Learned estimates of DFT results for known or invented materials (not simulated directly).

## amorphous Ta80Hf10Ge10 oxide
ML-r2SCAN+rVV10 results
remark: a learned potential made the glass
density ρ: 7.34 g/cm^3

## orthorhombic YGdSe3(010) surface [Pnma, no. 62], from the bulk band edges
ML-HSE06 results
E_vac − E_VBM: 5.55 eV

## monoclinic Ba2Al6SnTe12(100) surface [C2, no. 5], from the bulk band edges
ML-r2SCAN results
E_vac − E_VBM: 5.45 eV

## interface of InGaAs (In content 50%) with Cd0.5625Mg0.4375S0.5625Se0.4375, coherently strained to (001)-oriented InP
ML-HSE06+SOC results
remark: this method failed a lab check
conduction-band offset (Cd0.5625Mg0.4375S0.5625Se0.4375 minus In0.5Ga0.5As): 0.43 eV

## Ba2Sr4P3H3 [P-3]
ML-r2SCAN results
electronic contribution to the dielectric constant from r2SCAN: 6.19

## monoclinic Ag2Pd4Pt3Au12 [C2/m, no. 12]
ML-r2SCAN results
unscreened plasma frequency: 5.36 eV

## monolayer SnO on Ti(11-20)
ML-r2SCAN+rVV10 with HSE06 band edges results
remark: this method failed a lab check
Schottky barrier Φ_n: 1.96 eV

## interface of CdMgTe (Cd content 37.5%) with InAlP (In content 87.5%), coherently strained to (001)-oriented InAs
ML-HSE06+SOC results
remark: this method failed a lab check
valence-band offset (Cd0.375Mg0.625Te minus In0.875Al0.125P): -0.03 eV